Output of a DFT surrogate for real and hypothetical materials.

Formula, Symmetry, Case, Method, Remark, Result
BaBi6O20P4, P-1, -, ML-r²SCAN, -, electronic dielectric constant 4.2
Al3B, R-3m, "Al diffusion via vacancies, path: the easiest", ML-r²SCAN on a learned potential's paths, -, migration barrier 0.6 eV
Au2AgCuI2Cl2, C2/c, -, ML-r²SCAN+rVV10, -, m_e* 0.5 m0
C6H14ScO8, P21/c, -, ML-r²SCAN+rVV10, -, m_e* 15 m0
TiMg2GeN4, Cm, S-for-N substitution (SN), ML-HSE06, further charges may be stable, trap level E_t − E_v (0/1-) 3.0 eV
Mg7Ca6H26, C2/m, -, ML-r²SCAN, -, predicted E_g 3.3 eV
Ti6V2O, C2/m, -, ML-r²SCAN, -, G 61 GPa
"amorphous Co-Zr-B alloy (34 at.% Zr and 13 at.% B, balance Co)", -, -, ML-r²SCAN, a learned potential made the glass; the modulus is about 15% above a fully relaxed glass's, E-modulus 122 GPa
"a-Ta-Te-Ag-As (25 at.% Te, 14 at.% Ag and 11 at.% As, balance Ta)", -, -, ML-r²SCAN, a learned potential made the glass, static relative permittivity ε_r 21
ScB2/AlP(001) contact, -, -, ML-r²SCAN with HSE06 band edges, this method failed a lab check, E_c − E_F at the interface 0.5 eV
"a-SiSrON (36.1 at.% Si, 1.9 at.% Sr, 37.8 at.% O and 24.2 at.% N)", -, -, ML-r²SCAN+rVV10, a learned potential made the glass, density ρ 2.7 g/cm3
"GaAs/Hg0.375Zn0.4375Cd0.1875S heterojunction, strained to GaAs (001)", -, -, ML-HSE06 + SOC, this method failed a lab check, valence band offset (GaAs relative to Hg0.375Zn0.4375Cd0.1875S) 1.1 eV
Rh, Fm-3m, platinum dissolved at low concentration, ML-r²SCAN, -, enthalpy of solution from the pure element -0.1 eV
SiAg8Ge3Te9S3, Cmc21, -, ML-r²SCAN, -, m_e* 0.17 m0
V2Ti3N3, I4/mmm, "neutral vacant N site (Va_N), N-rich", ML-GGA-PBEsol, -, formation energy E_f 3.4 eV
La2Zr2O7(110) (Fd-3m) on top of AgAlO2(10-10) (P63/mmc), -, -, ML-r²SCAN+rVV10 with HSE06 band edges, -, valence band offset (La2Zr2O7 relative to AgAlO2) -0.6 eV